Surrogate-model predictions

We ran surrogate HSE06 on the Mg-on-Hf substitution immediately neighbouring substitutional Na on the Hf site in Hf0.5Zr0.5O2 in hafnia's polar orthorhombic form, with Hf and Zr in alternate (001) planes and found that its energy released by the reaction Mg_Hf(-1) + Na_Hf(0) → Mg_Hf–Na_Hf(-1) is 1.39 eV.